Estimated by a model fitted to DFT

compound & functional & remark & result \\
\hline
chalcopyrite CuBS$_2$(110) on monoclinic Al$_2$O$_3$(100) & ML-estimated r2SCAN+rVV10 & - & work of interfacial separation 0.33 J m⁻² \\
Pd$_2$Ge(11$\bar{2}$1)/barium nickelate (10$\bar{1}$0) & ML-estimated r2SCAN+rVV10 & this method failed a lab check: work of separation & work of interfacial separation 1.17 J m⁻² \\
cubic CoSi(110) on orthorhombic SrCaSi(100) & ML-estimated r2SCAN+rVV10 & this method failed a lab check: work of separation & work of interfacial separation 1.65 J m⁻² \\
Cmcm SrSn(111) on P6/mmm ScB2(10-11) & ML-estimated r2SCAN+rVV10 & - & work of interfacial separation 1.55 J m⁻² \\
CuAu-type NbIr(110) on hexagonal BaAgP(10$\bar{1}$0) & ML-estimated r2SCAN+rVV10 & this method failed a lab check: work of separation & work of interfacial separation 2.13 J m⁻² \\
I222 Ag2BaSnSe4(010) on Pnma SrCaSi(001) & ML-estimated r2SCAN+rVV10 & - & work of interfacial separation 1.32 J m⁻² \\
Al(001) on SnO2(101) (rutile structure) & ML-estimated r2SCAN+rVV10 & this method failed a lab check: a work of adhesion's change between two substrates & work of separation (WoS) 2.75 J m⁻² \\
Pm-3m HfRu(100) on Pm-3m HoTl(110) & ML-estimated r2SCAN+rVV10 & - & work of interfacial separation 3.53 J m⁻² \\
B35 CoSn(0001) on hexagonal Hf$_3$Al$_3$C$_5$(0001) & ML-estimated r2SCAN+rVV10 & - & work of interfacial separation 3.3 J m⁻² \\
tetragonal Cu$_2$CdSiTe$_4$(103) on hexagonal GaN(10$\bar{1}$0) & ML-estimated r2SCAN+rVV10 & - & work of interfacial separation 1.02 J m⁻² \\
Fe2P-type Pd$_2$Si(11$\bar{2}$1) on cubic TiIr$_3$(111) & ML-estimated r2SCAN+rVV10 & - & work of interfacial separation 4.13 J m⁻² \\
CsCl-type HoMg(110) on cubic RbF(100) & ML-estimated r2SCAN+rVV10 & this method failed a lab check: work of separation & work of interfacial separation 0.48 J m⁻² \\
cubic YB$_{12}$(110) on CsCl-type VTc(110) & ML-estimated r2SCAN+rVV10 & - & work of interfacial separation 5.37 J m⁻² \\
cubic Ti$_2$C(100) on β-SiB$_3$(100) & ML-estimated r2SCAN+rVV10 & this method failed a lab check: work of separation & work of interfacial separation 4.07 J m⁻² \\
Zr(0001) coating on Si-terminated Ti$_3$SiC$_2$(0001) & ML-estimated r2SCAN+rVV10 & this method has passed no lab check, and failed one on pairs that react & work of separation (WoS) 4.36 J m⁻² \\
trigonal IrGe$_4$(10$\bar{1}$1) on rhombohedral PdCoO$_2$(0001) & ML-estimated r2SCAN+rVV10 & - & work of interfacial separation 4.02 J m⁻² \\
tetragonal LuVO$_4$(100) on zircon TbVO$_4$(100) & ML-estimated r2SCAN+rVV10 & - & work of interfacial separation 1.66 J m⁻² \\
Li(110) coating on VN(001) & ML-estimated r2SCAN+rVV10 & this method has passed no lab check, and failed one on pairs that react & work of separation (WoS) 1.89 J m⁻² \\
Fd-3m TiW(100) [bcc (100)] on Fm-3m BaO(100) & ML-estimated r2SCAN+rVV10 & this method failed a lab check: work of separation & work of interfacial separation 1.37 J m⁻² \\
monoclinic Sc$_2$Si$_2$O$_7$(010) on ε-GaSe(0001) & ML-estimated r2SCAN+rVV10 & - & work of interfacial separation 0.37 J m⁻² \\
tetragonal CuAl$_2$(110) on trigonal Sc$_2$C(0001) & ML-estimated r2SCAN+rVV10 & - & work of interfacial separation 2.74 J m⁻² \\
cubic YMg(100) on tetragonal BaO$_2$(001) & ML-estimated r2SCAN+rVV10 & this method failed a lab check: work of separation & work of interfacial separation 7.61 J m⁻² \\
P-3m1 Sc2C(01-11) on Fm-3m Rb2S(110) & ML-estimated r2SCAN+rVV10 & this method failed a lab check: work of separation & work of interfacial separation 0.79 J m⁻² \\
I4/mmm NbGa3(001) on I4/mmm In(110) & ML-estimated r2SCAN+rVV10 & - & work of interfacial separation 1.77 J m⁻² \\